Neither calculated nor measured, every value below is a machine-learned model's estimate of what the named method would find. Some random noise has been added.

Next is the H-Zr pair (H(Ge)–Zr(i)) in Ge, where ML-predicted HSE puts the binding energy for neutral pair from neutral constituents (positive means attraction) at 2.2 eV.
With exchange and correlation described by ML-predicted HSE, the pairing energy (positive = bound) for neutral defects for a rhenium–chlorine defect pair (Re(Ge)–Cl(i)) in Ge is 0.86 eV.
The binding energy E_b (neutral defects, energy cost of separating the pair) that ML-predicted HSE assigns to the complex formed by calcium on the germanium site and a cobalt interstitial defect in zinc-blende SiGe (long-range-ordered alloy) is 2.6 eV.
If ML-predicted HSE is used for an indium atom occupying a silicon lattice site neighboring iron at an interstitial site in zinc-blende SiGe (chemically ordered alloy), the resulting pairing energy (neutral pair from neutral constituents, > 0 is attractive) is about 1.0 eV.
For diamond-cubic Ge (Fd-3m) containing one Mn atom in an interstitial position attached to a dopant-vacancy complex of composition Te2V, the trapping energy (energy released when the neutral cluster binds one more neutral interstitial) at the ML-predicted HSE level of theory is about 2.8 eV.
The entry for the Zr interstitial complexed with the F interstitial ($\mathrm{Zr_{i}}$–$\mathrm{F_{i}}$) in zinc blende SiGe (an ordered alloy) records the ML-predicted HSE binding energy E$_{b}$ (neutral defects, positive means attraction) as 1.6 eV.
As for an arsenic dopant on a germanium site next to the nitrogen interstitial in zincblende SiGe (chemically ordered alloy), the complex binding energy (> 0 is attractive) for neutral defects with ML-predicted HSE comes out at 1.0 eV.
The ML-predicted HSE value of the incremental interstitial binding energy for the Nb interstitial added to the B2V cluster in diamond-cubic germanium (remark: all defects neutral) is 4.9 eV.
The predicted trap binding energy (last interstitial only, all species neutral, positive if trapped) for the complex formed when an interstitial Cu atom joins the vacancy-centred TeV cluster in diamond cubic Si (Fd-3m), using ML-predicted HSE, is about 3.7 eV.
With exchange and correlation described by ML-predicted HSE, the E_bind (energy released on pairing) for neutral pair from neutral constituents for the bismuth–zinc complex (Bi_Si–Zn_i) in zinc blende SiGe (alloy with ordered site occupancy) is 0.35 eV.
Q: What is the ML-predicted HSE pair binding energy (neutral defects, positive = bound) for a substitutional cadmium atom complexed with a substitutional selenium atom in Si-I? A: 2.6 eV.
The ML-predicted HSE prediction for the pairing energy (neutral pair from neutral constituents, energy released on pairing) of O_Si-Nb_i in zinc blende Si0.5Ge0.5 (F-43m, compositionally ordered alloy) is 2.8 eV.
For an interstitial Zr atom added to the vacancy-dopant cluster Ga2V in diamond cubic Si (Fd-3m), we find the ML-predicted HSE interstitial detachment energy (cost of moving the added interstitial far from the cluster, all species neutral) to be 2.13 eV.
